Approximate values: calculated results with some random noise added.

For reference, the approximate r2SCAN (VASP, unrelaxed, k points: 2) segregation energy from the bulk for sample 17 of the junction between amorphous Ti0.50(Si,Ge)0.50 and the underlying Si0.5Ge0.5 with one P atom in an interstice of the film (site 3, coordination shell of 2 Ti, 2 Ge and 2 Si) is -0.24 eV.
Q: What is the approximate r2SCAN meta-GGA lowest energy found relative to the nearest pair (charge 0, 4.56 Å apart) for the Cu-Al pair (Cu_{Zn}–Al_{Zn}) in wurtzite ZnO (P6_3mc, #186)? A: 0.3 eV.
The short answer is that the approximate r2SCAN+rVV10 with HSE06 band edges conduction offset (film less substrate) for the tetragonal copper zinc germanium selenide (001)/tetragonal palladium(II) selenide (001) heterojunction is -0.3 eV.
Within approximate HSE06 hybrid DFT, the metastable transition level below conduction band (+2/+1) for the N-N pair (N_{Se}–N_{Se}) in cubic ZnSe (remark: the host may rearrange around N_Se–N_Se(+2)) comes to 0.7 eV.
Applied to the N-Hf pair (N_{O}–Hf_{In}) in c-In2O3, approximate r2SCAN meta-GGA gives the lowest energy found relative to the nearest pair (charge 0, 4.3 Å apart) as 0.1 eV.
If approximate PBE0 is used for F on O's site next to Nb on Hf's site in monoclinic HfO2 (P21/c), the resulting binding energy (positive if they attract) (F_O(+1) + Nb_Hf(+1) → F_O–Nb_Hf(+2)) is about -0.43 eV.
Approximate r2SCAN meta-GGA lowest energy found relative to the nearest pair (charge +1, 3.73 Å apart) for the Si-P pair (Si_{Ga}–P_{N}) in wurtzite GaN: about 0.04 eV.
With exchange and correlation described by approximate HSE06 hybrid DFT, the binding energy (positive if they attract) (Fermi level at the conduction band's bottom) for Al on Zn's site next to Mg on Zn's site in wurtzite ZnO (P63mc) is 0.22 eV.
The migration barrier (in all three dimensions) that approximate HSE06 hybrid DFT assigns to vacancy-assisted diffusion of substitutional Y on Ga sites in zinc-blende GaAs (q=-3) is 2.49 eV.
The approximate HSE06 hybrid DFT functional places the transition level below conduction band (+2/+1) for the vacancy-Hf pair (V_{O}–Hf_{In}) in cubic In2O3 at 0.42 eV.
The approximate HSE06 hybrid DFT transition level above valence band (+3/+1) for F on O's site next to S on O's site in β-Ga2O3 (C2/m) is about 0.9 eV.
The table lists the approximate r2SCAN meta-GGA binding energy (positive if they attract) (Ca_Hf(0) + Sr_Hf(0) → Ca_Hf–Sr_Hf(0)) for the Sr-Ca pair (Sr_{Hf}–Ca_{Hf}) in monoclinic HfO2 (remark: the host may rearrange around Ca_Hf–Sr_Hf(0); the host may rearrange around Ca_Hf(0); the host may rearrange around Sr_Hf(0)) as about 1.0 eV.
The lowest energy found relative to the nearest pair (charge -1, 4.52 Å apart) obtained with approximate r2SCAN meta-GGA for the Zn-P pair (Zn_{Si}–P_{Si}) in diamond cubic Si (Fd-3m, #227) is about 0.6 eV.
Applied to PtTe deposited on silicon(110) (remark: this method failed its lab check), approximate r2SCAN with HSE06 band edges gives the electron barrier as 0.59 eV.
We consider Sr0.5Ca0.5HfO3/LaSc0.5In0.5O3 on Sr0.5Ca0.5HfO3(001) (remark: this method failed a lab check: barrier for electrons), for which the approximate dielectric-dependent hybrid + spin-orbit coupling electron barrier from the first layer into the second is 0.60 eV.
The approximate HSE06 hybrid DFT number for the migration barrier (in all three dimensions) of P diffusing interstitially in rutile GeO2 (q=+3) is 3.0 eV.
